Machine-learned estimates follow: all values approximate what the named method would give, and none is a calculation or measurement. Some random noise has been added.

Evaluating the interface segregation energy (lowest-energy interface site minus semiconductor bulk site) for interstitial Pd at the interface of Si(001) with an overlayer of YGe (remark: an idealized interface) with ML-estimated r2SCAN gives -2.2 eV.
In ML-estimated r2SCAN, the dopant segregation energy associated with an interstitial Ni atom at the interface of GdSi2 (ThSi2 type) on Ge(001) (remark: an idealized interface) is -2.4 eV.
The predicted best-site segregation energy (interface minus semiconductor interior) for the Cd/SiGe(110) heterointerface hosting an interstitial Nb atom (remark: an idealized interface), using ML-estimated r2SCAN, is -1.2 eV.
Property: interface segregation energy (referenced to the dopant inside the semiconductor, negative if the best interface site attracts it); system: Ni at an interstitial site at an interface site in the YTe (relaxed from COD 9008769)/Si(111) stack (remark: an idealized interface); ML-estimated r2SCAN value: about -0.9 eV.
In the ML-estimated r2SCAN description of interstitial Pd at the plane of contact between amorphous Hf0.7Ga0.3O1.85 and SiGe3(001) (remark: an idealized interface; a learned potential made the glass), the segregation energy (best interface site versus semiconductor bulk, negative values favour pile-up) is -0.24 eV.
As for the Co interstitial at the buried interface of Sc-covered Ge(110) (remark: an idealized interface), the interfacial dopant segregation energy with ML-estimated r2SCAN comes out at about -2.2 eV.
When the Hf_i defect at the interface of Sr (fcc) on Si(110) (remark: an idealized interface) is treated with ML-estimated r2SCAN, the interfacial dopant segregation energy is about -1.1 eV.
If ML-estimated r2SCAN is used for the Pd5B2 (relaxed from COD 1525620)/Ge(001) interface with one Sc atom in an interstitial position (remark: an idealized interface), the resulting segregation energy (negative when the best interface site is more stable than a site inside the semiconductor) is about -2.7 eV.
The ML-estimated r2SCAN prediction for the interface segregation energy of an extra Zr atom between lattice sites at the Ge(001) face beneath a layer of GdSi (FeB type) (remark: an idealized interface) is about -3.9 eV.
At the ML-estimated r2SCAN level, the segregation energy (dopant energy at the best interface site minus that inside the semiconductor) for a single Cu interstitial sitting between the Pt3Si film and the SiGe(110) surface (remark: an idealized interface) is -2.6 eV.
At the ML-estimated r2SCAN level, the segregation energy for Re (hcp) on Si(111) with H at an interstitial site at the interface (remark: an idealized interface) is -0.8 eV.
As for substitutional P placed at the Cr3Si (A15)-on-SiGe(110) interface (remark: an idealized interface), the minimum segregation energy (interface minus semiconductor interior, at the most favourable site) with ML-estimated r2SCAN comes out at about -1.68 eV.
